Machine-learning estimates for known or invented materials (not calculations)

glassy Ta2O5-In2O3-Nb2O5 (33 mol% In2O3 and 10 mol% Nb2O5, balance Ta2O5) by ML-DFT-r2SCAN (remark: a learned potential made the glass) → DC dielectric constant 18
glassy Te53Ge26S14In7 by ML-DFT-r2SCAN (remark: a learned potential made the glass) → DC dielectric constant 23
amorphous Zn36Sn32Ga17Ge15 oxide by ML-DFT-r2SCAN (remark: a learned potential made the glass) → DC dielectric constant 13
amorphous Zn oxynitride with 11% N by ML-DFT-r2SCAN (remark: a learned potential made the glass) → DC dielectric constant 13
amorphous Sc97Ta3 oxide by ML-DFT-r2SCAN (remark: a learned potential made the glass) → DC dielectric constant 21
amorphous Si47F34N13Co6 at 1.886 g/cm³ by ML-DFT-r2SCAN (remark: a learned potential made the glass) → DC dielectric constant 8
amorphous Hf64Ba36 oxynitride with 41% N by ML-DFT-r2SCAN (remark: a learned potential made the glass) → DC dielectric constant 18
glassy TiO2-P2O5-MgO (15.6 mol% P2O5 and 11.6 mol% MgO, balance TiO2) by ML-DFT-r2SCAN (remark: a learned potential made the glass) → DC dielectric constant 17
glassy Si0.63Al0.17Zr0.11B0.09O1.45N0.28 by ML-DFT-r2SCAN (remark: a learned potential made the glass) → DC dielectric constant 6.1
amorphous Al87La8Zn5 oxide by ML-DFT-r2SCAN (remark: a learned potential made the glass) → DC dielectric constant 10
amorphous Ge42Ti35Nb23 oxide by ML-DFT-r2SCAN (remark: a learned potential made the glass) → DC dielectric constant 14
glassy Li2O-SiO2-B2O3 (32.6 mol% Li2O and 12.3 mol% B2O3, balance SiO2) by ML-DFT-r2SCAN (remark: a learned potential made the glass) → DC dielectric constant 5.8